Estimates, from a fitted model

For each compound: ML-estimated thermal conductivity λ [W m⁻¹ K⁻¹]; ML-estimated linear thermal expansion coefficient [10⁻⁶/K]
F9GeKZn2 1.9 14.7
AsScSe3 1.7 13.5
P3N 23 7.8
TlCu1.96Fe0.04Se2 4.8 23.5
ErNaTe2 1.7 18.8
cesium tetraiodoaluminate 0.44 35.5
Al2Co 32 12.3
Zn0.31In0.69CuSe2 (I-42d) 3.0 8.9
SrYb2Se4 1.4 13.4
S3SnSr 1.0 14.5
Gd2.96Ba0.04Ga5O12 6.0 7.6
Bi3S15Sb3Sc4 0.9 12.9
AlGeO5Sr3V 1.8 11.4
La0.75Pr0.25B6.09 80 6.0
Y0.98Sc0.02VO4 9 4.9
AgBiCl2O 0.47 18.6